{"formula": "GeK3S2SeTe", "sg": "Pnma", "case": "(011) surface plane", "xc": "ML-r2SCAN meta-GGA", "E_surf [J/m2]": 0.20}
{"formula": "Pm-3m HoRh(110) on F-43m SiC(110)", "xc": "ML-r2SCAN+rVV10 with HSE06 band edges", "remark": "this method failed a lab check; 4f levels left out", "n-SBH [eV]": 0.61}
{"formula": "SiGe (9.375% Ge)/SiSn (3.125% Sn) heterojunction, strained to Si0.5Ge0.5 (001)", "xc": "ML-HSE06 + SOC", "remark": "this method failed a lab check", "valence band offset of the first layer with respect to the second layer [eV]": 0.01}
{"formula": "Cr2Cu3H2O10", "sg": "P-1", "case": "300 K", "xc": "ML-r2SCAN meta-GGA", "isotopically pure lattice thermal conductivity [W m⁻¹ K⁻¹]": 2.65}
{"formula": "Bi3Ru on amorphous ZrO2", "xc": "ML-r2SCAN meta-GGA", "remark": "a learned potential made the glass; this method failed a lab check", "eWF [eV]": 4.30}
{"formula": "B6Ba6BiGaO18", "sg": "R-3", "xc": "ML-r2SCAN+rVV10", "predicted bandgap energy [eV]": 4.34}
{"formula": "Mg5Ga2 on GaP(001)", "xc": "ML-r2SCAN with HSE06 band edges", "remark": "this method failed a lab check", "n-SBH [eV]": 1.08}
{"formula": "TiN(001)/Hf-terminated HfB2(0001) (aluminium diboride type) interface", "xc": "ML-r2SCAN+rVV10", "remark": "this method failed a lab check", "separation work [J/m2]": 2.90}
{"formula": "Al3CuGa6LaY2", "sg": "Pm", "xc": "ML-PBEsol + SOC", "electrical resistivity at 300 K [micro-ohm cm]": 29.6}
{"formula": "Co9Cu3O16", "sg": "P-3m1", "xc": "ML-r2SCAN, quasi-harmonic to first order", "r2SCAN-calculated average linear thermal expansivity at T = 300 K [ppm/K]": 6.2}
{"formula": "Ge7Nb10", "sg": "P-31m", "case": "Nb diffusing interstitially, path: the easiest", "xc": "ML-r2SCAN on a learned potential's paths", "migration energy ΔE_m [eV]": 0.68}
{"formula": "LiO4Ti2", "sg": "Fd-3m", "case": "(100) surface plane", "xc": "ML-r2SCAN meta-GGA", "electron work function [eV]": 2.98}
{"formula": "F6Ge5Te5Ti6", "sg": "C2/c", "xc": "ML-r2SCAN meta-GGA", "heat of formation [eV per atom]": -1.62}
{"formula": "BaNi/ZrO2 stack", "xc": "ML-r2SCAN meta-GGA", "remark": "a learned potential made the glass; this method failed a lab check", "eWF [eV]": 3.56}
{"formula": "a-Ge–As–Te (24 at.% Ge, 28 at.% As and 48 at.% Te)", "xc": "ML-r2SCAN meta-GGA", "remark": "a learned potential made the glass", "dielectric constant κ (static)": 21.9}
{"formula": "SnSiAs2", "sg": "P2/m", "case": "(001) surface, from the bulk band edges", "xc": "ML-r2SCAN+rVV10", "IP [eV]": 5.11}
{"formula": "K(110) [Im-3m]/ZnTe(110) [F-43m]", "xc": "ML-r2SCAN+rVV10 with HSE06 band edges", "remark": "this method failed a lab check", "n-SBH [eV]": 0.69}
{"formula": "Hf3Na4O9", "sg": "P212121", "xc": "ML-HSE06 hybrid DFT", "predicted bandgap energy [eV]": 5.32}
{"formula": "Sr2Hf2Al8Si2Ni5", "sg": "P1", "xc": "ML-r2SCAN meta-GGA", "bare plasma frequency ω_pl [eV]": 2.96}
{"formula": "FeOTe", "sg": "Pmma", "case": "(210) surface", "xc": "ML-r2SCAN+rVV10", "E_surf [J/m2]": 0.45}
{"formula": "SiTe4Zn2", "sg": "Pnma", "case": "300 K", "xc": "ML-r2SCAN+rVV10", "isotopically pure lattice thermal conductivity [W m⁻¹ K⁻¹]": 3.7}
{"formula": "a-SiHfAlON (14.1 at.% Si, 12.2 at.% Hf, 11.8 at.% Al, 44.5 at.% O and 17.3 at.% N)", "xc": "ML-r2SCAN+rVV10", "remark": "a learned potential made the glass", "formation energy per atom [eV per atom]": -2.68}
{"formula": "Tl2Hg2PdCl8", "sg": "C2/m", "xc": "ML-r2SCAN+rVV10", "remark": "without LO-TO splitting", "highest optical phonon frequency at Γ [cm⁻¹]": 347}
{"formula": "nickel chromate (NiCrO4)", "sg": "R-3", "case": "300 K", "xc": "ML-r2SCAN+U", "isotopically pure lattice thermal conductivity [W m⁻¹ K⁻¹]": 7.2}